Task: estimate the ML-r²SCAN result for monoclinic Ag2MgSiSe2S2 (C2).
Answer: vibrational free energy F_vib at T = 100 K 28.9 meV per atom

Task: estimate the ML-r²SCAN result for tetragonal CaBeGe (P4/nmm).
Answer: vibrational free energy F_vib at T = 100 K 42.7 meV per atom

Task: estimate the ML-r²SCAN result for BiMg2GdO6 (R3).
Answer: vibrational free energy F_vib at T = 100 K 62.5 meV per atom

Task: estimate the ML-r²SCAN result for cubic Cs2PtH6 (Fm-3m).
Answer: vibrational free energy F_vib at T = 100 K 137.7 meV per atom

Q: What does ML-r²SCAN give for orthorhombic CaCd2Sb2 (Aem2)?
A: The vibrational free energy F_vib at T = 100 K is 9.7 meV per atom.

Q: What does ML-r²SCAN give for orthorhombic CaCo2Si3 (Cmcm)?
A: The vibrational free energy F_vib at T = 100 K is 46.8 meV per atom.

Q: What does ML-r²SCAN+rVV10 give for Tb4GaSbS9 (Aea2)?
A: The vibrational free energy F_vib at T = 100 K is 31.5 meV per atom.

Task: estimate the ML-r²SCAN result for cubic LiCd8CuSe6S4 (P-43m).
Answer: vibrational free energy F_vib at T = 100 K 20.0 meV per atom

Task: estimate the ML-r²SCAN+rVV10 result for Cs2SeBr6 (Fm-3m).
Answer: vibrational free energy F_vib at T = 100 K 6.0 meV per atom

Q: What does ML-r²SCAN+rVV10 give for monoclinic BaSr2CaS4 (P2/m)?
A: The vibrational free energy F_vib at T = 100 K is 25.7 meV per atom.

Q: What does ML-r²SCAN give for Ag2Sc2HfS6 (P-31m)?
A: The vibrational free energy F_vib at T = 100 K is 29.6 meV per atom.

Task: estimate the ML-r²SCAN result for BaSr7Zn4Cu4O24 (P-1).
Answer: vibrational free energy F_vib at T = 100 K 51.1 meV per atom

Q: What does ML-r²SCAN give for Mn3Si3Ag6Se8S4 (P-4)?
A: The vibrational free energy F_vib at T = 100 K is 24.4 meV per atom.

Q: What does ML-r²SCAN give for trigonal CaCd2N2 (P-3m1)?
A: The vibrational free energy F_vib at T = 100 K is 40.6 meV per atom.

Task: estimate the ML-r²SCAN+U result for rhombohedral InAlGa2O6 (R3).
Answer: vibrational free energy F_vib at T = 100 K 72.8 meV per atom

Q: What does ML-r²SCAN give for orthorhombic TmWC2 (Pnma)?
A: The vibrational free energy F_vib at T = 100 K is 62.6 meV per atom.